Learned estimates of DFT results (not first-principles results).

ML-r2SCAN+rVV10 predicts that amorphous Ge10S34Te56 (remark: a learned potential made the glass) has a density of 4.6 g/cc.
ML-r2SCAN+rVV10 gives amorphous 67HfO2·33TeO2 (remark: a learned potential made the glass) a density of 7.8 g/cc.
ML-r2SCAN+rVV10 predicts that amorphous 82.4SnO2·12.4Nb2O5·5.3Ga2O3 (remark: a learned potential made the glass) has a density of 6.0 g/cc.
ML-r2SCAN+rVV10 predicts that a-Si0.69La0.27P0.04O0.597N0.859 (remark: a learned potential made the glass) has a density of 4.1 g/cc.
ML-r2SCAN predicts that amorphous Mo68Nb17Ti15 alloy (remark: a learned potential made the glass) has a density of 8.8 g/cc.
ML-r2SCAN+rVV10 gives a-As3Te97 (remark: a learned potential made the glass) a density of 5.7 g/cc.
ML-r2SCAN+rVV10 predicts that amorphous 28.5Al2O3·25.4In2O3·36.9GeO2·9.2ZnO (remark: a learned potential made the glass) has a density of 4.9 g/cc.
ML-r2SCAN+rVV10 gives amorphous 49.6Al2O3·18.5La2O3·31.9SiO2 (remark: a learned potential made the glass) a density of 3.9 g/cc.
ML-r2SCAN+rVV10 gives amorphous Zr53Si47 oxynitride with 9% N (remark: a learned potential made the glass) a density of 4.0 g/cc.
ML-r2SCAN gives amorphous Co79Ta6B15 alloy (remark: a learned potential made the glass) a density of 9.4 g/cc.
ML-r2SCAN+rVV10 predicts that amorphous 55SiO2·30MgO·15ZrO2 (remark: a learned potential made the glass) has a density of 3.1 g/cc.
ML-r2SCAN+rVV10 gives amorphous 71HfO2·17.4B2O3·11.6Ta2O5 (remark: a learned potential made the glass) a density of 7.5 g/cc.